Estimated by a model fitted to DFT

crystal & system & method & E$_{bind}$ (> 0 is attractive) for Fermi level at the valence band maximum [eV] \\
\hline
w-AlN & Hf$_\text{Al}$-As$_\text{Al}$ pair & surrogate HSE06 & -1 \\